Wherever a method is named below, the value is a machine-learned estimate of what it would give, not a calculation or measurement. Some random noise has been added.

For the Hf–Sc complex (Hf_Si–Sc_i) in 4H-silicon carbide, the surrogate HSE06 pair binding energy (neutral pair from neutral constituents, positive means attraction) is about 0.25 eV.
For the O_i defect at the ReSi/Si(111) interface (remark: an idealized interface), the surrogate r2SCAN segregation energy per dopant atom is -0.12 eV.
For a system consisting of Pd on the Ga site next to W at an interstitial site in gallium arsenide GaAs, the surrogate HSE06 Eb for neutral pair from neutral constituents (positive = bound) is 1.34 eV.
What does surrogate HSE06 give for the interstitial-to-cluster binding energy of interstitial sodium bound to a vacancy whose nearest neighbours include four Te in Si (remark: all defects neutral)? about 0.77 eV.
We report the surrogate r2SCAN segregation energy for the Ga_Si substitutional defect at the interface between Sn (white tin) and Si(110) (remark: an idealized interface) as -1.1 eV.
For a system consisting of the Li-Co pair (Li_Mo–Co_Mo) in molybdenite (MoS₂) (P6₃/mmc, hexagonal), the surrogate HSE06 association energy (energy released on pairing) for neutral pair from neutral constituents is 0.77 eV.
Surrogate r2SCAN film-substrate work of separation (including relaxation, with the impurity remaining on the surface where it is more stable) for the Pb(111)-on-baddeleyite-structured ZrO2(-111) interface carrying nitrogen at 2.3 atoms per nm² (remark: not checked against measurements): 0.30 J m-2.
